Task: estimate the ML-r2SCAN with HSE06 band edges result for a C<sub>49</sub>-TiSi<sub>2</sub> contact on ZnO(0001) (remark: this method failed a lab check).
Answer: Schottky barrier to the conduction band -0.78 eV

Q: What does ML-HSE06 give for Ba<sub>3</sub>Al<sub>3</sub>Sb<sub>3</sub>Se<sub>12</sub>S<sub>2</sub> (space group C2)?
A: The estimated band-gap energy is 2.51 eV.

Task: estimate the ML-HSE06 with spin–orbit coupling result for Si<sub>0.96875</sub>Ge<sub>0.03125</sub>/InAs, coherently strained to (001)-oriented InAs (remark: this method failed a lab check).
Answer: conduction-band offset (InAs minus Si<sub>0.96875</sub>Ge<sub>0.03125</sub>) 0.07 eV

Task: estimate the ML-r2SCAN+rVV10 result for the (110) surface of InS2Bi (space group Pmmn).
Answer: surface energy σ 0.39 J m-2